Rough figures, taken from calculations and perturbed at random

With approximate HSE06 hybrid DFT, we obtain for a nearest-neighbor La_Hf–La_Hf pair in ferroelectric orthorhombic HfO2 a binding energy (positive if they attract) (Fermi level at the conduction band's bottom) of -0.36 eV.